Surrogate-model predictions

InGaZnO4 (P2/m), vanadium at an interstitial site complexed with an O vacancy defect, ordered arrangement of the alloy atoms by surrogate HSE => pair binding energy (isolated defects minus complex) for (Vac_O-vanadium_i) (q = +2) formed from Vac_O (q = 0) + vanadium_i (q = +2) 0.82 eV